| Formula | Theory | Remark | ε(0) |
|---|---|---|---|
| Ca16Sn4Te80 glass (at.%) | ML-DFT (r2SCAN) | a learned potential made the glass | 32.6 |
| Y2O3–In2O3 glass (54 mol% Y2O3, 46 mol% In2O3) | ML-DFT (r2SCAN) | a learned potential made the glass | 17.5 |
| amorphous Al66Co16Sr11Ta7 oxide | ML-DFT (r2SCAN) | a learned potential made the glass | 10.4 |
| (SiO2)0.726(CaO)0.156(Na2O)0.067(P2O5)0.05 glass | ML-DFT (r2SCAN) | a learned potential made the glass | 5.53 |
| amorphous Ag65Si3Te21S11 | ML-DFT (r2SCAN) | a learned potential made the glass | 21.3 |
| (ZrO2)0.844(Bi2O3)0.087(Ta2O5)0.069 glass | ML-DFT (r2SCAN) | a learned potential made the glass | 24.4 |
| (TiO2)0.742(Nb2O5)0.258 glass | ML-DFT (r2SCAN) | a learned potential made the glass | 28.7 |
| Se90Si10 glass | ML-DFT (r2SCAN) | a learned potential made the glass | 7.34 |
| amorphous Si45Hf30Al25 oxide | ML-DFT (r2SCAN) | a learned potential made the glass | 8.0 |
| amorphous Sn52Ga26Si22 oxide | ML-DFT (r2SCAN) | a learned potential made the glass | 11.2 |
| (Nb2O5)0.688(Ta2O5)0.098(TiO2)0.214 glass | ML-DFT (r2SCAN) | a learned potential made the glass | 24.4 |
| amorphous Sn54In31S15 oxide | ML-DFT (r2SCAN) | a learned potential made the glass | 13.5 |
| (TeO2)0.87(Al2O3)0.13 glass | ML-DFT (r2SCAN) | a learned potential made the glass | 16.5 |
| (SiO2)0.718(B2O3)0.173(P2O5)0.109 glass | ML-DFT (r2SCAN) | a learned potential made the glass | 3.87 |
| amorphous Nb33Ba32Si25Zn10 oxide | ML-DFT (r2SCAN) | a learned potential made the glass | 13.2 |
| amorphous Sn12Se88 | ML-DFT (r2SCAN) | a learned potential made the glass | 9.6 |
| (HfO2)0.913(MgO)0.062(La2O3)0.026 glass | ML-DFT (r2SCAN) | a learned potential made the glass | 19.3 |
| amorphous Mg70Ge16Y14 oxide | ML-DFT (r2SCAN) | a learned potential made the glass | 11.6 |
| ZrO2–SiO2 glass (76 mol% ZrO2, 24 mol% SiO2) | ML-DFT (r2SCAN) | a learned potential made the glass | 17.6 |
| (Al2O3)0.333(ZrO2)0.485(La2O3)0.182 glass | ML-DFT (r2SCAN) | a learned potential made the glass | 17.6 |
| (ZnO)0.5(HfO2)0.21(GeO2)0.19(SnO2)0.1 glass | ML-DFT (r2SCAN) | a learned potential made the glass | 13.9 |
| amorphous Nb53P30Al17 oxide | ML-DFT (r2SCAN) | a learned potential made the glass | 11.8 |
| (Ta2O5)0.755(La2O3)0.206(MgO)0.039 glass | ML-DFT (r2SCAN) | a learned potential made the glass | 19.6 |
| (HfO2)0.75(Al2O3)0.15(La2O3)0.1 glass | ML-DFT (r2SCAN) | a learned potential made the glass | 17.9 |